Machine-learning estimates, not calculations

compound	theory	remark	interfacial work of separation [J m⁻²]
B2 NdHg(100) deposited on tetragonal NbP(001)	estimated r2SCAN+rVV10	-	3.14
cubic V<sub>3</sub>Sb(110) deposited on face-centered cubic Pd(110)	estimated r2SCAN+rVV10	-	5.95
monoclinic TiO(20-1) deposited on cubic TmMg(110)	estimated r2SCAN+rVV10	-	2.29
monoclinic Nb<sub>2</sub>Se(001) deposited on cubic MgAl<sub>2</sub>O<sub>4</sub>(110)	estimated r2SCAN+rVV10	this method failed a lab check: work of separation	0.82
t-HfO<sub>2</sub>(001) deposited on rhombohedral InF<sub>3</sub>(10-14)	estimated r2SCAN+rVV10	-	1.84
cubic Ir(100) deposited on cubic Si(111)	estimated r2SCAN+rVV10	this method failed a lab check: work of separation	4.62
P63/mmc NiSb(10-10) on Fm-3m NaF(100)	estimated r2SCAN+rVV10	this method failed a lab check: work of separation	0.24
P6/mmm SrPd5(0001) on P21/m ZrSe3(001)	estimated r2SCAN+rVV10	this method failed a lab check: work of separation	1.57
tetragonal PrOCl(001) deposited on monoclinic Li<sub>3</sub>TaO<sub>4</sub>(001)	estimated r2SCAN+rVV10	-	0.64
tetragonal BaNb<sub>4</sub>O<sub>6</sub>(001) deposited on B35 CoSn(10-10)	estimated r2SCAN+rVV10	-	1.36
hexagonal FeSn(10-10) deposited on rhombohedral MgB<sub>9</sub>N(10-11)	estimated r2SCAN+rVV10	this method failed a lab check: work of separation	2.21
Pm-3m SrTiO3(110) on P21/m ZrSe3(001)	estimated r2SCAN+rVV10	-	0.37